Machine-learning estimates, not calculations

Within ML-HSE06, the Be_Si-F_i pair in α-quartz SiO2 is found to have a binding energy of the pair in charge state -3 of -1.7 eV.

Diffusing H interstitials [-1] in zinc-blende InP was studied in estimated r2SCAN, where its diffusion barrier equals 1.09 eV.

Within estimated HSE06, a complex of Ga substituting for C and a H atom at an interstitial site in diamond is found to have a binding energy (positive if they attract) (between neutral defects) of 3.13 eV.

Within ML-predicted HSE06, Hf at a Ga site beside As substituting for Ga in β-Ga2O3 is found to have a binding energy of the pair in charge state +1 of 0.19 eV.

Within ML-r2SCAN, the interstitial Si atom carrying total charge +2 in Al2O3 (θ-phase) is found to have an energy barrier for diffusion (excluding formation) of 0.94 eV.

Mo on Ga's site next to interstitial vanadium (V, which isn't a vacancy) in zinc-blende GaAs (space group F-43m) was studied in ML-HSE06, where its pairing energy (Mo_Ga^1- + vanadium_i^0 → (Mo_Ga–vanadium_i)^1-, isolated defects minus complex) equals 0.93 eV.

A complex of substitutional Ge on the Ce sublattice and substitutional Ge on the Ce sublattice in ceria (CeO2) was studied in ML-estimated HSE06, where its fixed-charge binding energy (q = 0) equals 0.37 eV.

A complex of Be in place of one Si atom and substitutional N on the Si sublattice in 4H-SiC (space group P63mc) was studied in ML-predicted HSE06 (remark: shallow levels aren't counted), where its transition level above valence band (+1/0) equals 0.02 eV.